Estimated by a model fitted to DFT

1. SiC, Ti in interstitial configuration with charge +3, 3C: estimated r2SCAN energy barrier for diffusion (excluding formation) 2.82 eV
2. Al2O3 [R-3c], P_Al-V_Al pair in the -1 charge state, corundum: ML-estimated r2SCAN migration barrier 2.7 eV